Estimated by a model fitted to DFT

AgMg(110)/rock salt-structured TaN(001) by estimated r2SCAN+rVV10 (remark: this method has passed no lab check, and failed one on pairs that react) → work of separation 1.56 J/m²
Ga(111) grown on InN(11-20) by estimated r2SCAN+rVV10 (remark: this method failed a lab check: work of separation) → work of separation 2.02 J/m²
YbSi2(11-20) grown on HfTe5(010) by estimated r2SCAN+rVV10 → work of separation 0.52 J/m²
R-3m PdCoO2(0001) on Pm-3m LiTl(110) by estimated r2SCAN+rVV10 → work of separation 3.51 J/m²
CoSi2(111) grown on CaMg2Bi2(0001) by estimated r2SCAN+rVV10 (remark: this method failed a lab check: work of separation) → work of separation 1.25 J/m²
Dy(10-10) grown on CaO(100) by estimated r2SCAN+rVV10 (remark: this method failed a lab check: work of separation) → work of separation 0.95 J/m²
Zr(0001)/LiGaO2(100) by estimated r2SCAN+rVV10 (remark: this method failed a lab check: a work of adhesion's change between two substrates) → work of separation 2.76 J/m²
CuS(0001) grown on WP2(021) by estimated r2SCAN+rVV10 → work of separation 1.35 J/m²